# Predictions of a model fitted to DFT for materials that may not exist (not simulated directly)

Crystal & Symmetry & System & Method & Remark & Result \\
\hline
Mn$_{3}$Pt$_{12}$Au & P4/mmm & - & ML-r2SCAN & - & plasma frequency 4.9 eV \\
GaAs$_{0.1875}$Sb$_{0.8125}$/InP$_{0.5}$Sb$_{0.5}$ (substrate: GaSb(001)) & - & - & ML-HSE06 + spin-orbit coupling & this method failed a lab check & hole barrier from the first layer into the second 0.3 eV \\
CdGeAs2 & I-42d & (102) surface & ML-r2SCAN+rVV10 & - & surface energy 0.7 J/m² \\
YRh5 on H-terminated diamond(111) & - & - & ML-r2SCAN with HSE06 band edges & this method failed a lab check & electron barrier 3.7 eV \\